These calculated values have been blurred a little, so none is exact

AlN (aluminum nitride) (space group P6$_{3}$mc), Si diffusing interstitially, wurtzite, net charge 0 by approximate hybrid DFT (HSE06) => energy barrier for migration within the (0 0 1) plane 0.55 eV
GaAs (gallium arsenide) (space group F$\bar{4}$3m), He diffusing interstitially, zinc-blende, net charge 0 by approximate hybrid DFT (HSE06) => energy barrier for three-dimensional migration 0.37 eV
ZnSe (zinc selenide) (space group F$\bar{4}$3m), Sc–vacancy pair moving on the Zn sublattice, zinc-blende, singly negative by approximate DFT (r2SCAN) => energy barrier for three-dimensional migration 1.4 eV
GaP (space group F-43m), Pd migration by the interstitial mechanism, zinc-blende, charge 0 by approximate DFT (r2SCAN) => energy barrier for three-dimensional migration 0.77 eV
HfO2 (space group Pca21), B migration by the interstitial mechanism, polar orthorhombic, charge -1 by approximate DFT (r2SCAN) => migration barrier along [1 0 0] 0.43 eV
Ga$_{2}$O$_{3}$ (gallium oxide) (space group C2/m), Co diffusing interstitially, β-phase, singly positive, unpaired electrons: 2 by approximate hybrid DFT (HSE06) => migration barrier along [0 1 0] 0.18 eV
Sc$_{2}$O$_{3}$ (scandium oxide) (space group Ia$\bar{3}$), F diffusing interstitially, bixbyite, singly negative by approximate hybrid DFT (HSE06) => energy barrier for three-dimensional migration 2.05 eV
WS$_{2}$ (tungsten sulfide) (space group P6$_{3}$/mmc), Li diffusing interstitially, bulk 2H, singly positive by approximate DFT (r2SCAN) => energy barrier for migration within the (0 0 1) plane 0.29 eV
Y2O3 (space group Ia-3), Sb migration by the interstitial mechanism, bixbyite, charge +5 by approximate DFT (r2SCAN) (remark: r2SCAN's barrier changed by -0.42 eV from the smaller supercell to the larger, so it may not be converged in the cell's size; In r2SCAN a form with the displaced host atom further from the guest, or the host further rearranged, lies up to 0.3 eV below the lowest compact form) => energy barrier for three-dimensional migration 1.79 eV
Ge (space group Fd$\bar{3}$m), vanadium diffusing interstitially, diamond-cubic, singly positive, unpaired electrons: 4 by approximate hybrid DFT (HSE06) => energy barrier for three-dimensional migration 0.97 eV
N$_{2}$OSi$_{2}$ (space group Cmc2$_{1}$), Pt diffusing interstitially, orthorhombic, net charge 0 by approximate DFT (r2SCAN) => migration barrier along [0 0 1] 0.72 eV
W (space group Im$\bar{3}$m), Pd–vacancy pair moving on the W sublattice, bcc by approximate DFT (r2SCAN) => energy barrier for three-dimensional migration 2.1 eV
AsB (space group F$\bar{4}$3m), Au diffusing interstitially, zinc-blende, singly negative by approximate DFT (r2SCAN) => energy barrier for migration within the (1 1 $\bar{1}$) plane 1.64 eV
YF$_{3}$ (yttrium fluoride) (space group Pnma), Cu diffusing interstitially, orthorhombic, singly positive by approximate DFT (r2SCAN) => migration barrier along [0 1 0] 0.28 eV
N$_{4}$Si$_{3}$ (space group P6$_{3}$/m), Hf diffusing interstitially, β-phase, doubly positive, unpaired electrons: 2 by approximate hybrid DFT (HSE06) => migration barrier along [0 0 1] 0.8 eV
O$_{4}$SiZr (space group I4$_{1}$/amd), F–vacancy pair moving on the O sublattice, zircon-type, triply positive by approximate DFT (r2SCAN) (remark: The r2SCAN search in 324 sites also met a path whose top is at only about 2.3 eV) => energy barrier for three-dimensional migration 3 eV